Estimates, from a fitted model

For each compound: ML-estimated total thermal conductivity [W/(cm K)]; ML-estimated Debye θ [K]
CsNa₂I₃, 0.0067, 132
GdCe₃Te₆ (P2₁/m, #11), 0.0072, 190
Zr₀.₆Ti₀.₄CoSb, 0.121, 396
Rb3MoO4F, 0.0098, 209
Sc0.3Ta0.7NiSb, 0.054, 302
Pr₂CdSi₂ (P4/mbm, #127), 0.105, 318
Cs₄Co₂O₅, 0.0132, 183
AsVCo, 0.058, 428
Tm₃Al₅S₁₂ (Ia3̄d, #230), 0.0269, 375
Na₃AsSe₄, 0.0094, 180
KTb(WO₄)₂, 0.0285, 317
MgBi₆Se₂O₁₆, 0.0103, 258
Eu₃Si₃WCl₃O₁₂, 0.0324, 350
Ba₂Al₄CS₁₀, 0.0101, 273
TlK₉Te₅, 0.0086, 149
SrAsPbO₃F, 0.0103, 249
Pt0.8554Te0.0546S2, 0.214, 254
Ag₃AlAs₂, 0.0270, 202
ZnGa2SiAs4, 0.090, 343
In₁.₈Ga₀.₂NiS₄, 0.0230, 254
Ag₆Sn₂Se₇, 0.00340, 154
Mg2SiSe4, 0.0166, 283
NaInGe, 0.0177, 208
ScCu₄Au₃O₁₀, 0.0344, 318
SrCu2P2, 0.173, 337
Al₂Ni₄Mo₃O₁₆, 0.0290, 501
Sr₂Fe₅HO₁₀, 0.0355, 420
Dy₃SbO₇, 0.0173, 456
CrAs₂, 0.064, 431
Tb₀.₀₈Sc₀.₉₂BO₃, 0.116, 660
Sr₀.₉₆Mg₀.₀₄CO₃, 0.0124, 417
SrFSnBiS₃ (P4/nmm, #129), 0.0075, 222